Properties predicted by machine learning for known or invented materials (not simulated directly):

We ran ML-DFT (r2SCAN) on RbMoO₂(AsO₄) (Pnma) (temperature: 300 K) and found that its monoisotopic lattice thermal conductivity is 1.23 W/(m·K).